Values estimated by a neural network for possibly hypothetical materials (not calculations)

Crystal	Space group	Functional	Effective mass of holes [m₀]
Na2CdSe2	Ibam	ML-r2SCAN+rVV10	1.21